Formula, Space group, Functional, Result
Zr₂V₂O₇, C2/m, ML-HSE06, optical dielectric constant 4.15
C2H5O6P, P21/c, ML-HSE06, optical dielectric constant 2.33
YBiTe3, R3m, ML-r2SCAN and r2SCAN+rVV10, optical dielectric constant 13.4
zinc metaborate, Pc, ML-r2SCAN, optical dielectric constant calculated with r2SCAN 3.16
half-Heusler FeTiTe, -, ML-HSE06, optical dielectric constant 17.1
InPC₂, I4̄2d, ML-r2SCAN, optical dielectric constant 7.75
AgPtF₅, C2/c, ML-HSE06, optical dielectric constant 3.30
CaCuGeO₄, Imma, ML-HSE06, optical dielectric constant 3.57
Li2Al4Te7, C2, ML-r2SCAN and r2SCAN+rVV10, optical dielectric constant 6.07
Na3OCl, Pm-3m, ML-HSE06, optical dielectric constant 2.59
In₃AsO₆, R3̄, ML-r2SCAN+U and HSE06, optical dielectric constant 4.50
AgFeO2, P-1, ML-r2SCAN, optical dielectric constant 7.48
Mo₂TiF₈, C2/m, ML-HSE06, optical dielectric constant 2.79
Ag₂GeS₃, Cc, ML-r2SCAN, optical dielectric constant calculated with r2SCAN 7.37
Sr₃Sn₂Sb₄, P2₁/c, ML-r2SCAN, optical dielectric constant calculated with r2SCAN 12.3
Mg₂ZrTePb₄O₁₁, C2/m, ML-HSE06, optical dielectric constant 4.91